Estimated by a model fitted to DFT

1. rhombohedral Y6WO12(10-11) on hexagonal BN(0001): ML-r2SCAN+rVV10 work of separation per unit area 0.53 J/m²
2. CuPd(110)/Cu2O(111) (cuprite type): ML-r2SCAN+rVV10 (remark: this method failed a lab check: a work of adhesion's change between two substrates) interface separation energy 2.17 J/m²
3. P63mc MgTe(11-20) on Pnma SrH2(100): ML-r2SCAN+rVV10 work of separation per unit area 0.67 J/m²
4. rhombohedral CaUO4(01-12) on hexagonal ZnS(10-10) [4H polytype]: ML-r2SCAN+rVV10 work of separation per unit area 0.79 J/m²
5. Pm-3m LuMg(111) on P42/mnm IrO2(110): ML-r2SCAN+rVV10 work of separation per unit area 5.47 J/m²
6. monoclinic Pt5Se4(001) on tetragonal FePt(101): ML-r2SCAN+rVV10 work of separation per unit area 1.95 J/m²
7. Pnma SrIn2O4(101) on Pmc21 ScAlN2(010) [wurtzite (10-10)]: ML-r2SCAN+rVV10 work of separation per unit area 1.8 J/m²
8. cubic YMg(100) on orthorhombic Ta5B6(010): ML-r2SCAN+rVV10 work of separation per unit area 3.63 J/m²